# Approximate values from a learned model (not first-principles results)

TiAl2O5 in Cmcm, Mg on Al's site | ML-r²SCAN with HSE06 band edges (remark: further charges may be stable) | transition level above valence band (0/-1) 1.1 eV
Ca<sub>3</sub>Cu<sub>9</sub>Al<sub>2</sub> in Immm | ML-DFT (r2SCAN) | plasma frequency 4.8 eV
amorphous Zr70Hf30 oxynitride with 30% N | ML-r²SCAN with HSE06's shift (remark: a learned potential made the glass; this method failed a lab check) | predicted Tauc gap 3.4 eV
LaZn<sub>2</sub>Al in Cmcm | ML-DFT-PBEsol | resistivity at 300 K 45 μΩ cm
EuS (europium(II) sulfide) in Pm-3m, (211) slab | ML-RPBE | adsorption energy of H by RPBE 0.1 eV
LiAgFe<sub>2</sub>Se<sub>4</sub> in Pc | ML-DFT (r2SCAN) | formation energy -0.5 eV/atom
Sc<sub>5</sub>Hf(131) slab in C2/m | ML-DFT (r2SCAN) | work function 3.5 eV
NH4Cl in P4/nmm, (001) surface | ML-DFT (r2SCAN) | ionization potential 7.0 eV
MgCN<sub>2</sub>(01-12) deposited on InGaP<sub>2</sub>(100) [zincblende (110)] | ML-r²SCAN+rVV10 with HSE06 band edges | valence offset (film less substrate) -1.8 eV
Ba<sub>3</sub>SrO<sub>4</sub> in Cmmm, Eu<sub>Sr</sub>, under the most favorable growth conditions for the defect | ML-r²SCAN with HSE06 band edges (remark: further charges may be stable) | formation energy with Fermi level in mid gap -0.9 eV
Mg<sub>3</sub>Zr<sub>3</sub>TaN<sub>6</sub>(100) slab in P-1 | ML-BEEF-vdW, on RPBE's structures | adsorption energy of Cl by BEEF-vdW -2.5 eV
Sc<sub>2</sub>Ni<sub>3</sub>Sn<sub>2</sub> in R3m | ML-DFT (r2SCAN) | plasma frequency 3.0 eV
WIrAl2 in Pnma | ML-DFT (r2SCAN) | resistivity at 300 K 36 μΩ cm
a-Al<sub>0.41</sub>Zr<sub>0.34</sub>Hf<sub>0.25</sub>O<sub>1.419</sub>N<sub>0.25</sub> | ML-r²SCAN+rVV10 (remark: a learned potential made the glass) | Young's modulus 151 GPa
Zn2SnO4 in Imma, Sb on Sn's site | ML-r²SCAN with HSE06 band edges (remark: further charges may be stable) | transition level above valence band (+1/0) 2.8 eV
MgCd<sub>2</sub>ZnSe<sub>4</sub> in I-4 | ML-hybrid DFT (HSE06) | electronic permittivity 5.5